# Properties predicted by machine learning for known or invented materials

| formula | symmetry | theory | CBM effective mass [m_e] |
|---|---|---|---|
| Cs3Ba2PaS6 | C2/m | ML-r²SCAN+rVV10 | 15 |